Estimates for ideal, clean interfaces

With ML-predicted r2SCAN+rVV10, we obtain for P21/c Ca3WO6(10-1) covered by Pnma Cr3C2(100) (remark: this method failed a lab check: work of separation) a work of separation W_sep of 2.04 J/m^2.

Calculations on P63/mmc Co(0001) covered by P4/nmm PaAs2(001) with ML-predicted r2SCAN+rVV10 yield a work of separation W_sep of 2.78 J/m^2.

With ML-predicted r2SCAN+rVV10, we obtain for Im-3m K(100) on P63/mmc RhTe(10-10) a work of separation W_sep of 1.09 J/m^2.

Calculations on Fm-3m Ir(100) on Fm-3m SrF2(111) with ML-predicted r2SCAN+rVV10 (remark: this method failed a lab check: work of separation) yield a work of separation W_sep of 0.58 J/m^2.

With ML-predicted r2SCAN+rVV10, we obtain for P63/mmc Ta2GaC(0001) covered by Cmcm ZrSi2(010) a work of separation W_sep of 5.27 J/m^2.

With ML-predicted r2SCAN+rVV10, we obtain for P4mm BaTiO3(100) covered by I-42d MgGeAs2(100) a work of separation W_sep of 1.43 J/m^2.

Calculations on Pna21 MgGeN2(010) covered by I4/mmm Pa(110) with ML-predicted r2SCAN+rVV10 (remark: this method failed a lab check: work of separation) yield a work of separation W_sep of 3.43 J/m^2.

Calculations on a Li(110) coating on rock salt-structured NaF(110) with ML-predicted r2SCAN+rVV10 (remark: this method failed a lab check: a work of adhesion's change between two substrates) yield a work of separation W_sep of 0.81 J/m^2.